Rough figures, taken from calculations and perturbed at random.

Within approximate hybrid DFT (HSE06), the pairing energy (neutral pair from neutral constituents, energy released on pairing) for a Zr substitutional on Hf neighboring an Al substitutional on Hf in baddeleyite-type HfO2 comes to -0.40 eV.
For a Sc substitutional on Hf neighboring a Sc substitutional on Hf in HfO2 (Pca2_1), the approximate hybrid DFT (HSE06) pairing energy (neutral pair from neutral constituents, energy released on pairing) is about 1.7 eV.
Checked the approximate hybrid DFT (HSE06) pairing energy (neutral pair from neutral constituents, energy released on pairing) for a vacant Si site neighboring a S substitutional on O in α-quartz O2Si (P3_221) and got 6.63 eV.
For a Ge substitutional on Ga neighboring a B substitutional on Ga in GaN, the pairing energy (neutral pair from neutral constituents, energy released on pairing) expected from approximate hybrid DFT (HSE06) is -0.4 eV.
The value we adopt for the approximate hybrid DFT (HSE06) pairing energy (neutral pair from neutral constituents, energy released on pairing) of a vacant W site neighboring a C substitutional on S in tungstenite (S2W) (P6_3/mmc) is about 2.27 eV.
For a substitutional P dopant neighboring a substitutional B dopant in Ge, approximate hybrid DFT (HSE06) gives the pairing energy (neutral pair from neutral constituents, energy released on pairing) as 1.23 eV.
For Al on Si's site next to a vacancy of O in alpha-quartz SiO2 (P3221), we find the approximate hybrid DFT (HSE06) pairing energy (neutral pair from neutral constituents, energy released on pairing) to be 2.1 eV.
Method: approximate hybrid DFT (HSE06); property: pairing energy (neutral pair from neutral constituents, energy released on pairing); structure: an interstitial H atom neighboring a Cl substitutional on C in 4H-CSi; value: 2.47 eV.
Within the approximate hybrid DFT (HSE06) approximation, the pairing energy (neutral pair from neutral constituents, energy released on pairing) for Al on C's site next to N on C's site in C (Fd-3m) takes the value about 6.2 eV.
The approximate hybrid DFT (HSE06) result for the pairing energy (neutral pair from neutral constituents, energy released on pairing) of a Ti substitutional on Ga neighboring an In substitutional on Ga in monoclinic Ga2O3 is about -0.2 eV.
This section concerns a vacant Ge site neighboring a F substitutional on O in alpha-quartz GeO2 (remark: F_O–v_Ge can rearrange into a lower defect; v_Ge can rearrange into a lower defect), whose pairing energy (neutral pair from neutral constituents, energy released on pairing) in approximate hybrid DFT (HSE06) is 4.32 eV.
In approximate hybrid DFT (HSE06), the pairing energy (neutral pair from neutral constituents, energy released on pairing) associated with the Ga self-interstitial neighboring a Sc substitutional on Ga in GaN (remark: the host may rearrange around Sc_Ga–Ga_i(0)) is about 0.84 eV.
Approximate hybrid DFT (HSE06) pairing energy (neutral pair from neutral constituents, energy released on pairing) for a vacant N site neighboring a Ca substitutional on Al in AlN: 4.77 eV.
Property: pairing energy (neutral pair from neutral constituents, energy released on pairing); system: Ge on Ga's site next to Zr on Ga's site in beta-Ga2O3 (C2/m); approximate hybrid DFT (HSE06) value: about -0.32 eV.
The entry for a vacant Ga site neighboring a vacant As site in CuAu-type As2GaIn (chemically ordered alloy) (remark: v_Ga can rearrange into a lower defect) records the approximate hybrid DFT (HSE06) pairing energy (neutral pair from neutral constituents, energy released on pairing) as 2.10 eV.
As for N on O's site next to interstitial H in Cu2O (Pn-3m), the pairing energy (neutral pair from neutral constituents, energy released on pairing) with approximate hybrid DFT (HSE06) comes out at about 2.1 eV.
As for a Ti substitutional on In neighboring a Sn substitutional on In in bixbyite In2O3 (Ia-3), the pairing energy (neutral pair from neutral constituents, energy released on pairing) with approximate hybrid DFT (HSE06) comes out at about -0.4 eV.
The approximate hybrid DFT (HSE06) result for the pairing energy (neutral pair from neutral constituents, energy released on pairing) of a Zn substitutional on Al neighboring a Si substitutional on Al in AlN is 5.8 eV.
